1. CaNi2Si2 (I4/mmm), (114) surface: ML-r²SCAN work function φ 3.66 eV
2. trigonal Pt3SnSb5 (P31m): ML-GGA-PBEsol shear modulus 36.0 GPa
3. trigonal KAu11Ga20 (P-3m1), Au_K + K_Au antisite pair, charge: 0: ML-r²SCAN formation energy of a pair of neighbouring anti-site defects 2.15 eV
4. monolayer SnS on Mo(100): ML-r2SCAN+rVV10 with HSE06 band edges (remark: this method failed a lab check) Schottky barrier to the conduction band 0.81 eV
5. tetragonal Ti2CN (112) surface (P4/mmm): ML-r²SCAN work function φ 3.30 eV
6. monoclinic K3Sr2Sc3Pb2S10 (C2/c): ML-HSE06 ε∞ 5.53
7. Y2Si2O7(111)–Ga(010) interface: ML-r2SCAN+rVV10 with HSE06 band edges Schottky barrier to the conduction band 2.40 eV
8. amorphous Ga2Ti2O7/GaN insulator-semiconductor interface: ML-r2SCAN with hybrid band edges (remark: a learned potential made the glass; this method failed a lab check) conduction band offset Ec(Ga2Ti2O7) − Ec(GaN) 1.11 eV
9. monoclinic Sr2SiSe2S2 (P21/m): ML-HSE06 predicted electronic band gap 3.36 eV
10. amorphous Hf78Sc22 oxide: ML-r2SCAN+rVV10 (remark: a learned potential made the glass) elastic modulus (E) 148 GPa
11. P42/n Hf3Ge(100) on R-3 CaPtF6(01-12): ML-r2SCAN+rVV10 (remark: this method failed a lab check) ideal work of separation 6.14 J/m²
12. CdZn3(NH2)4F4 (P1): ML-HSE06 predicted electronic band gap 4.42 eV